At the ML-r2SCAN level, InTi2OTe2 [P4/mmm] shows a states at Fermi level of 0.297 per eV per atom.

According to ML-r2SCAN+rVV10 shifted to the HSE06 gap, trigonal NdLi2CsSb2 [P-3m1, No. 164] has a refractive index at 589 nm (along c) of 3.50.

According to ML-HSE06, the Sr_Ag defect in monoclinic AgLaCaTe3 [P21/m, No. 11] (remark: further charges may be stable) has a transition level below conduction band (+1/0) of 0.04 eV.

At the ML-r2SCAN+rVV10 level, triclinic SnGaIn2CsTe5S5 [P-1, No. 2] (at 300 kelvin) shows a frequency below which heat is carried (90%) of 98 cm-1.

At the ML-r2SCAN level, Ba2Ga8Se7S7 [P1] shows an electron polaron binding of 32 meV.

At the ML-r2SCAN+rVV10 level, Cmcm yttrium monosilicide (001) deposited on F-43m gallium arsenide (110) shows an interface dipole of -1.38 eV.

At the ML-r2SCAN + spin-orbit coupling level, orthorhombic Cs2SiSe2O [Cmmm, No. 65] shows a r2SCAN gap with the coupling of 3.20 eV.

According to ML-r2SCAN, monoclinic Sc4Mo3Ti [Cm, No. 8] has a lowest plasmon of 11.3 eV.

According to ML-r2SCAN, orthorhombic Rh9CrWV [Pmc21, No. 26] has a sunlight absorbed by an opaque piece of 29.7 %.

According to ML-r2SCAN, orthorhombic Pt7CoMnLa3 [Imm2, No. 44] has an interband ε2 (3 eV) of 16.0.

According to ML-r2SCAN, amorphous Ni61Fe25B8Nb6 (remark: a learned potential made the glass) has a mean coordination of 12.2.

At the ML-r2SCAN level, tetragonal Pd4MnMg3 [P4/mmm, No. 123] shows an interband ε2 (2 eV) of 11.4.

At the ML-r2SCAN level, monoclinic Ti6Ba9Ge9N22 [C2/c, No. 15] shows a bulk over shear modulus of 1.91.

At the ML-r2SCAN level, orthorhombic Sc6NbGe5 [Cmmm, No. 65] shows a daylight through a 10 nm film of 24.7 %.

According to ML-r2SCAN, monoclinic ZnIn2Mg8 [C2/m, No. 12] has an interband ε2 (1.5 eV) of 39.0.

According to ML-r2SCAN, rhombohedral Au5Ge2 [R-3m, No. 166] has a Debye temperature of 123 K.